Rough figures, taken from calculations and perturbed at random.

Checked the approximate r2SCAN meta-GGA energy to move the impurity from the Si$_{0.25}$Ge$_{0.75}$ interior to the germanium interior for substitutional Te on Ge or Si sites at the Ge/Si$_{0.25}$Ge$_{0.75}$(001) interface (1.59·10¹⁴ at./cm²) (remark: the alloy is an ordered stand-in) and got 0.12 eV.
For the (O$_{\mathrm{P}}$ + V$_{\mathrm{In}}$) complex in zincblende indium monophosphide (remark: O_P–v_In can rearrange into a lower defect; v_In(0) can rearrange into a lower defect; the host may rearrange around v_In(0); v_In can rearrange into a lower defect), approximate HSE06 hybrid DFT gives the complex binding energy (energy cost of separating the pair) for neutral defects as about 2.36 eV.
If you need the n-type Schottky barrier height for the NiGe–CdTe (001) interface (remark: this method failed a lab check: a barrier's change between two contacts on one III–V crystal; this method failed a lab check: a barrier's change between two nitrides or other such compounds on Si or Ge), approximate r²SCAN with HSE06 band edges gives 0.43 eV.
In the approximate HSE06 hybrid DFT description of Al on Hf's site next to Sc on Hf's site in HfZrO4 (Pc, an ordered alloy) (remark: the host may rearrange around Al_Hf–Sc_Hf(0)), the complex binding energy (energy cost of separating the pair) for neutral defects is about 1.65 eV.
For Au$_{\mathrm{i}}$ diffusion in rhombohedral lanthanum aluminium oxide (1- charge state), we find the approximate r2SCAN meta-GGA three-dimensional diffusion barrier (upper limit) to be 0.9 eV.
In the approximate r2SCAN meta-GGA description of the (N$_{\mathrm{As}}$ + Se$_{\mathrm{As}}$) complex in zincblende gallium monoarsenide (F-43m), the lowest calculated energy vs. the NN pair (charge +1, separation 5.67 Å) is -0.17 eV.
Here the complex binding energy (energy cost of separating the pair) for neutral defects for C on O's site next to Fe on Ga's site in beta-Ga2O3 (C2/m) is given by approximate HSE06 hybrid DFT as about -0.21 eV.
The approximate r²SCAN+rVV10 with HSE06 band edges data give the VBM of HfSe$_{2}$ relative to MoSeS for MoSeS on HfSe2 (remark: this method failed a lab check: barrier for holes) as about 0.35 eV.
The approximate r2SCAN meta-GGA result for the migration energy along [0 0 1] of Sb$_{\mathrm{i}}$ diffusion in orthorhombic disilicon dinitride oxide (1+ charge state) is about 0.72 eV.
Approximate r²SCAN+rVV10 with HSE06 band edges | monolayer In2Se3-tet stacked on monolayer HfS$_{2}$ (remark: this method failed a lab check: barrier for holes) | VBM of HfS$_{2}$ relative to In$_{2}$Se$_{3}$-tet | about -1.08 eV
Checked the approximate r²SCAN+rVV10 with HSE06 band edges CBM of CF relative to MgAl$_{2}$Se$_{4}$ for CF on MgAl2Se4 and got about -0.5 eV.
The VBM of MgS$_{0.9375}$Se$_{0.0625}$ relative to Zn$_{0.8125}$Cd$_{0.1875}$S$_{0.3125}$Se$_{0.6875}$ obtained with approximate HSE06 + SOC for MgS0.9375Se0.0625/Zn0.8125Cd0.1875S0.3125Se0.6875 on GaAs(001) is about -1.37 eV.
The predicted ΔE$_{m}$ for 3D migration for Mn$_{\mathrm{i}}$ diffusion in tetragonal strontium titanium trioxide (3+ charge state, unpaired electrons: 4), using approximate HSE06 hybrid DFT, is 1.37 eV.
The approximate r²SCAN (VASP, relaxed) electron injection barrier shift for S in a void of the film (site 3, with 3 Ti, 1 Ge and 3 Si as neighbours) at a contact of amorphous Ti0.50(Si,Ge)0.50 on Si0.5Ge0.5, sample 10 is about 0.04 eV.
According to approximate HSE06 hybrid DFT, the charge-state transition level (-3/-4) referenced to the VBM for a vacancy of Ga next to a vacancy of P in zinc-blende GaP (F-43m) (remark: the host may rearrange around v_Ga–v_P(-4)) equals 2.15 eV.
